Neural-network predictions (not calculations):

[ML-r2SCAN+rVV10] amorphous Si75Te25 oxide (remark: a learned potential made the glass): Young's modulus = 57 GPa
[ML-DFT (r2SCAN)] TiCrRuGa (space group F-43m): intraband plasma frequency = 0.49 eV
[ML-DFT (r2SCAN)] Ga2Au (space group P-3m1), (10-10) surface plane: work function = 4.32 eV
[ML-DFT (r2SCAN)] Gd9Nb6Se6S4O45 (space group P-1): average electron effective mass = 18.2 m_0
[ML-DFT (r2SCAN)] Pr3TaO7 (space group Cmcm): static dielectric constant κ = 39.5
[ML-r2SCAN+rVV10] Rb3Y2UTe6 (space group P1): predicted band gap Eg = 0.61 eV
[ML-hybrid DFT (HSE06)] BaTi(PO4)2 (space group C2/m): static dielectric constant κ = 14.6
[ML-DFT (r2SCAN)] amorphous Nb46Ge19S35 (remark: a learned potential made the glass): static k value = 19.1
[ML-r2SCAN+rVV10 with HSE06 band edges] indium arsenide (110) [F-43m]/calcium oxide (100) [Fm-3m] heterojunction: hole barrier from InAs into CaO = 1.72 eV
[ML-DFT (r2SCAN)] chlorine in aluminum at 600 K: ΔG_seg at grain boundaries = -1.41 eV
[an ML model of a dielectric-dependent hybrid + spin-orbit coupling] interface of Pb0.5Sr0.5HfO3 with lanthanum scandate, (001) orientation, at the in-plane lattice constant of SrHf0.25Ti0.75O3 (remark: this method failed a lab check): hole barrier from Sr0.5Pb0.5HfO3 into LaScO3 = 0.82 eV
[ML-hybrid DFT (HSE06)] V6ZnIn3Ru2 (space group R-3m): predicted band gap Eg = 0.00 eV
[ML-r2SCAN+rVV10] scandium(0001) coating on zinc fluoride (110) (remark: this method failed a lab check): interfacial cleavage energy = 2.99 J/m2
[ML-r2SCAN+rVV10] amorphous Zr47Zn28Ga25 oxide (remark: a learned potential made the glass): energy of formation ΔEf = -2.80 eV/atom
[ML-DFT (r2SCAN)] CuBe2O3 (space group I-4m2), temperature: 300: isotopically pure average lattice thermal conductivity at 300 K (r2SCAN, BTE) = 42 W/m-K
[ML-DFT (r2SCAN)] Tb3Al9Si2Ni2Se20 (space group C2/m), (001) surface plane (remark: 4f levels left out): ionization energy = 4.94 eV
[ML-r2SCANh] CaAlNbO5 (space group Cc): ε_inf = 3.80
[ML-DFT (r2SCAN)] La5CS5Cl3 (space group C2/m): predicted band gap Eg = 1.49 eV
[ML-r2SCAN+rVV10] P16H24Cl4CuO2 (space group C2): average electron effective mass = 17.3 m_0
[ML-DFT (r2SCAN)] ZrRu on AlN(0001): interfacial energy γ = 2.39 J/m2
[ML-r2SCAN+rVV10] TbZrS2 (space group P63/mmc), (10-10) surface: work function = 3.46 eV
[ML-DFT (r2SCAN)] Cr9Cu4Tc3As8 (space group P222): shear modulus μ = 58 GPa
[ML-DFT (r2SCAN)] Ca4Mg4Ru3H22 (space group P-43m): bulk modulus B = 67 GPa
[ML-r2SCAN with HSE06's shift] amorphous Al43Ta33Ba24 oxide (remark: a learned potential made the glass; this method failed a lab check): predicted Tauc band gap = 5.27 eV
[ML-hybrid DFT (HSE06)] ClCaCrF7 (space group P2/c), (111) surface plane, from the bulk band edges: ionization energy = 9.63 eV
[ML-DFT (r2SCAN)] Ru3Hf on amorphous HfO2 with 4.5 O/nm² between them (remark: a learned potential made the glass): rigid work of separation = 3.51 J/m2
[ML-DFT (r2SCAN)] W68B24Si8 glass (remark: a learned potential made the glass): energy of formation ΔEf = 0.13 eV/atom
[ML-r2SCAN+rVV10] AcCuAs2 (space group I4/mmm): formation energy = -0.97 eV/atom
[ML-DFT (r2SCAN)] Sn (space group I41/amd), dilute Sb solute: dissolution energy from the elemental solute = 0.15 eV
[ML-DFT (r2SCAN)] NbGaSi2 (space group P-1): formation energy = -0.31 eV/atom
[ML-DFT (r2SCAN)] amorphous N44Mo45Ta11 (remark: a learned potential made the glass): energy of formation ΔEf = -0.36 eV/atom
[ML-HSE06 + spin-orbit coupling] interface of indium arsenide with In0.125Al0.75Ga0.125As0.5625Sb0.4375, (110) orientation, at the in-plane lattice constant of In0.9375Ga0.0625P (remark: this method failed a lab check): hole barrier from InAs into In0.125Al0.75Ga0.125As0.5625Sb0.4375 = 0.12 eV